Estimated by a model fitted to DFT

At the ML-HSE06 level, tungsten substituting for hafnium beside a Ni_Hf substitution in monoclinic HfO2 shows a pair binding energy at total charge 0 of 1.2 eV.
According to ML-HSE06, a complex of a Be_Al substitution and an iron atom occupying an aluminum site in α-Al2O3 (R-3c) has a binding energy of the pair in charge state 0 of 0.75 eV.